Calculated results with some random noise added

According to approximate HSE06, substitutional Y on the Hf sublattice beside C on the O site in monoclinic HfO2 (P21/c) has an energy of the 0/-2 transition below the conduction band bottom of 2.19 eV.